Estimated by a model fitted to DFT

| Crystal | Method | Remark | Ideal work of separation (W_sep) [J/m²] |
|---|---|---|---|
| Fm3̄m Ir(111) grown on Fddd RuAl₂(111) | ML-estimated r²SCAN+rVV10 | this method failed a lab check: work of separation | 4.09 |
| Pnma Co2Si(101) on P63/mmc Tb(10-10) | ML-estimated r²SCAN+rVV10 | - | 3.95 |